Estimates, from a fitted model

For each compound: ML-estimated high-frequency relative permittivity; ML-estimated dielectric constant; ML-estimated band-gap energy [eV]; ML-estimated elastic modulus [GPa]; ML-estimated fusion temperature [kelvin]
KNd3Te5: 8.1 16.0 1.2 44.3 1560
BaNd2B2O7: 3.52 13.8 5.4 110 1768
In0.5Si0.5Se (Fm-3m, No. 225): 8.8 16.4 1.5 34.2 837
Y0.8Sc1.2Te3: 10.8 21.6 0.50 63 1632
Rb3Sr4Cu2F15: 2.07 6.6 4.0 62 1250
Cr1.95Fe0.05O3: 5.8 13.1 2.9 292 2345
Dy2Zr2Te7: 12.4 27.5 0.26 58 1574
Al0.64In0.13Ga0.069B0.161N: 4.46 10.6 4.3 279 2008
GeNb4O8: 8.9 26.6 0.58 203 1840
MgSnP2: 7.9 10.8 1.9 74 1190
Dy2Mg3In6S15: 6.2 14.9 2.1 68 1386
Ru0.98Si0.02O2: 16.2 15.7 0.61 276 1746
Li5Ta3P2N10: 5.6 17.1 3.0 194 1726
Y2Cd3Ag2Te7: 8.7 16.0 1.2 44.3 1192
Se0.1Te0.9: 23.7 40.6 0.47 41.1 667
Dy6MoS12: 7.6 20.1 1.7 94 1694